## Sr3Ca6Fe6IO21 [C2/m]
ML-r²SCAN+rVV10 results
bulk modulus B_0: 156 GPa

## GaZnCa₆ [No. 139]
ML-r²SCAN results
bulk modulus B_0: 24.4 GPa

## Hf₁₀Y₉N₂₀ [No. 2]
ML-r²SCAN results
bulk modulus B_0: 213 GPa

## AlZnRuCa [No. 160]
ML-r²SCAN results
bulk modulus B_0: 65 GPa

## KTiO2 [R-3m]
ML-r²SCAN+U results
bulk modulus B_0: 119 GPa

## TcBiO₅ [No. 2]
ML-r²SCAN results
bulk modulus B_0: 18.4 GPa

## WIn₄O₅ [No. 13]
ML-r²SCAN results
bulk modulus B_0: 39.2 GPa

## Mg3Be12Sc2N12 [P-31m]
ML-r²SCAN results
bulk modulus B_0: 207 GPa